| Formula | Symmetry | Theory | Shear elastic modulus [GPa] |
|---|---|---|---|
| Hf2 Nb2 Te1 | No. 139 | ML-r2SCAN | 42.0 |
| Co4 Pt1 Rh1 | No. 164 | ML-r2SCAN | 101 |